Machine-learning estimates, not calculations

| crystal | symmetry | system | theory | remark | result |
|---|---|---|---|---|---|
| HfO2 | Pca21 | Al on Hf's site next to Mo on Hf's site | surrogate hybrid DFT (HSE06) | - | E_b (energy cost of separating the pair) for Al_Hf′ + Mo_Hf^• -> (Al_Hf–Mo_Hf)^× 0.39 eV |
| diamond cubic Si | Fd-3m | F on Si's site next to Sn on Si's site | surrogate hybrid DFT (HSE06) | - | E_b (energy cost of separating the pair) for neutral defects 0.89 eV |
| AlN | - | nearest-neighbor Sc_Al–W_Al pair | ML-predicted hybrid DFT (HSE06) | shallow levels aren't counted | charge-state transition level (3+/2+) referenced to the VBM 1.53 eV |
| MgO | Fm-3m | Ag migration by the vacancy mechanism, rock-salt, on Mg's site, paired with a vacancy of Mg, charge -3 | ML-predicted hybrid DFT (HSE06) | - | migration barrier 1.97 eV |